# A fitted model's guesses for possibly hypothetical materials (not calculations)

We ran ML-r²SCAN+rVV10 with HSE06 band edges on a monoclinic Zn3Mo2O9 (101)/orthorhombic Sb2S3 (100) stack and found that its ΔEv (Zn3Mo2O9 relative to Sb2S3) is -1.69 eV.

We ran ML-r²SCAN+rVV10 with HSE06 band edges on Pnma CaMnO3(001) on R-3m Al4C3(0001) and found that its ΔEv (CaMnO3 relative to Al4C3) is -1.78 eV.

We ran ML-r²SCAN+rVV10 with HSE06 band edges on an orthorhombic BaB2Se6 (001)/rhombohedral Ba3V2O8 (01-12) stack and found that its ΔEv (BaB2Se6 relative to Ba3V2O8) is 1.83 eV.

We ran ML-r²SCAN+rVV10 with HSE06 band edges on a tetragonal Cu2CdSnS4 (001)/tetragonal LiOH (001) stack and found that its ΔEv (Cu2CdSnS4 relative to LiOH) is 2.29 eV.

We ran ML-r²SCAN+rVV10 with HSE06 band edges on a cubic BaTe (100)/cubic Nd (110) stack, fit 2 (remark: 4f levels left out) and found that its ΔEv (BaTe relative to Nd) is -1.36 eV.

We ran ML-r²SCAN+rVV10 with HSE06 band edges on an orthorhombic RuAs2 (010)/rhombohedral GaF3 (10-14) stack and found that its ΔEv (RuAs2 relative to GaF3) is 4.93 eV.

We ran ML-r²SCAN+rVV10 with HSE06 band edges on I-42d AgInSe2(110) on I222 Ag2BaSnSe4(010) and found that its ΔEv (AgInSe2 relative to Ag2BaSnSe4) is -0.82 eV.

When a rhombohedral Sr3V2O8 (0001)/rhombohedral Al4C3 (0001) stack is calculated with ML-r²SCAN+rVV10 with HSE06 band edges, the ΔEv (Sr3V2O8 relative to Al4C3) is -3.46 eV.

We ran ML-r²SCAN+rVV10 with HSE06 band edges on an orthorhombic BaZnF4 (010)/rhombohedral ZnSnF6 (01-12) stack and found that its ΔEv (BaZnF4 relative to ZnSnF6) is 2.08 eV.

We ran ML-r²SCAN+rVV10 with HSE06 band edges on a cubic Si (110)/hexagonal Li3P (0001) stack and found that its ΔEv (Si relative to Li3P) is 0.40 eV.

When a tetragonal InGaAs2 (100) [zincblende (110)]/cubic CaS (100) stack is calculated with ML-r²SCAN+rVV10 with HSE06 band edges, the ΔEv (InGaAs2 relative to CaS) is 1.53 eV.

When R-3 CaSnF6(01-12) on F-43m SiC(110) is calculated with ML-r²SCAN+rVV10 with HSE06 band edges, the ΔEv (CaSnF6 relative to SiC) is -5.29 eV.

We ran ML-r²SCAN+rVV10 with HSE06 band edges on Ia-3 Y2O3(110) on Cmcm Ta3N5(110) and found that its ΔEv (Y2O3 relative to Ta3N5) is -2.01 eV.

When an orthorhombic RuP2 (101)/tetragonal PdSe (001) stack is calculated with ML-r²SCAN+rVV10 with HSE06 band edges, the ΔEv (RuP2 relative to PdSe) is 0.18 eV.

When a cubic BaO (100)/cubic InSb (100) stack is calculated with ML-r²SCAN+rVV10 with HSE06 band edges, the ΔEv (BaO relative to InSb) is -2.22 eV.

We ran ML-r²SCAN+rVV10 with HSE06 band edges on a cubic PbS (100)/orthorhombic BaB2Se6 (001) stack and found that its ΔEv (PbS relative to BaB2Se6) is 1.64 eV.

We ran ML-r²SCAN+rVV10 with HSE06 band edges on a tetragonal Cu2ZnSiTe4 (110)/cubic IrAs3 (110) stack and found that its ΔEv (Cu2ZnSiTe4 relative to IrAs3) is -0.80 eV.

When Pnma YScO3(001) on P42/mnm SnO2(101), fit 2 is calculated with ML-r²SCAN+rVV10 with HSE06 band edges, the ΔEv (YScO3 relative to SnO2) is -0.09 eV.

We ran ML-r²SCAN+rVV10 with HSE06 band edges on a cubic CaS (100)/trigonal BaMg2P2 (0001) stack and found that its ΔEv (CaS relative to BaMg2P2) is -1.35 eV.

When Fm-3m BaTe(100) on Fm-3m CsH(100) is calculated with ML-r²SCAN+rVV10 with HSE06 band edges, the ΔEv (BaTe relative to CsH) is 0.96 eV.

We ran ML-r²SCAN+rVV10 with HSE06 band edges on a cubic Cu3TaSe4 (110)/cubic Ge (100) stack and found that its ΔEv (Cu3TaSe4 relative to Ge) is -1.19 eV.

We ran ML-r²SCAN+rVV10 with HSE06 band edges on an orthorhombic YF3 (101)/tetragonal Ba2CaWO6 (001) stack and found that its ΔEv (YF3 relative to Ba2CaWO6) is -3.46 eV.

When a rhombohedral NaLuS2 (10-14)/Ga4SiO8 (001) (C2/m) stack, fit 3 is calculated with ML-r²SCAN+rVV10 with HSE06 band edges, the ΔEv (NaLuS2 relative to Ga4SiO8) is 2.34 eV.

We ran ML-r²SCAN+rVV10 with HSE06 band edges on a TiO2 (100) (P4_2/mnm)/trigonal SiO2 (10-10) stack and found that its ΔEv (TiO2 relative to SiO2) is 1.29 eV.